Rough figures, taken from calculations and perturbed at random

Compound & Space group & Case & Functional & Remark & Result \\
\hline
cubic yttrium oxide & Ia-3 & Si-O pair (Si_Y–O_i) & approximate HSE06 hybrid DFT & - & binding energy E_b (positive if bound) for (Si_Y-O_i)[+] from Si_Y[+] + O_i[0] 0.81 eV \\
baddeleyite-type hafnium oxide & - & Ca-Ca pair (Ca_Hf–Ca_Hf) & approximate HSE06 hybrid DFT & the host may rearrange around Ca_Hf–Ca_Hf(-2); the host may rearrange around Ca_Hf(0) & binding energy E_b (positive if bound) for (Ca_Hf-Ca_Hf)[2-] from Ca_Hf[2-] + Ca_Hf[0] 1.03 eV \\
wurtzite GaN & P63mc & Mn on Ga's site next to interstitial Be & approximate HSE06 hybrid DFT & - & binding energy E_b (positive if bound) for neutral defects 2.62 eV \\
diamond-cubic Ge & Fd-3m & P on Ge's site next to Sn on Ge's site & approximate HSE06 hybrid DFT & - & binding energy E_b (positive if bound) for Fermi energy at the conduction band edge -0.38 eV \\
α-quartz silica & - & Al-Li pair (Al_Si–Li_i) & approximate HSE06 hybrid DFT & some electrons of Al_Si–Li_i(-2) may be the host's own; the host may rearrange around Li_i(-1) & binding energy E_b (positive if bound) for (Al_Si-Li_i)[2-] from Al_Si[-] + Li_i[-] -0.37 eV \\
zinc-blende SiGe & - & B-Sn pair (B_Ge–Sn_Ge), ordered arrangement of the alloy atoms & approximate HSE06 hybrid DFT & B_Ge–Sn_Ge(-1) can rearrange into a lower defect; Sn_Ge(0) can rearrange into a lower defect & binding energy E_b (positive if bound) for Fermi energy at the valence band edge 0.24 eV \\
zinc-blende indium phosphide & F-43m & Mg-Mg pair (Mg_In–Mg_In) & approximate HSE06 hybrid DFT & - & binding energy E_b (positive if bound) for (Mg_In-Mg_In)[2-] from Mg_In[-] + Mg_In[-] -0.28 eV \\
MgO (magnesium oxide) & Fm-3m & Sc-Ti pair (Sc_Mg–Ti_Mg) & approximate HSE06 hybrid DFT & - & binding energy E_b (positive if bound) for (Sc_Mg-Ti_Mg)[0] from Sc_Mg[0] + Ti_Mg[0] 0.45 eV \\
alpha-alumina & - & Mg-vacancy pair (Mg_Al–v_Al) & approximate HSE06 hybrid DFT & Mg_Al–v_Al(+1) can rearrange into a lower defect; the host may rearrange around Mg_Al–v_Al(+1); Mg_Al–v_Al can rearrange into a lower defect; v_Al(+2) can rearrange into a lower defect; the host may rearrange around v_Al(+2); v_Al can rearrange into a lower defect & binding energy E_b (positive if bound) for (Mg_Al-v_Al)[+] from Mg_Al[-] + v_Al[2+] 1.04 eV \\
HfZrO4 & Pc & Al on Zr's site next to Si on Hf's site, an ordered alloy & approximate HSE06 hybrid DFT & - & binding energy E_b (positive if bound) for (Al_Zr-Si_Hf)[-] from Al_Zr[-] + Si_Hf[0] 0.76 eV \\
rutile titanium dioxide & - & Ga-Nb pair (Ga_Ti–Nb_Ti) & approximate HSE06 hybrid DFT & sensitive to the host's soft mode & binding energy E_b (positive if bound) for (Ga_Ti-Nb_Ti)[0] from Ga_Ti[-] + Nb_Ti[+] 0.08 eV \\
monoclinic zirconia & - & Hf-Sc pair (Hf_Zr–Sc_Zr) & approximate HSE06 hybrid DFT & - & binding energy E_b (positive if bound) for neutral defects 0.12 eV \\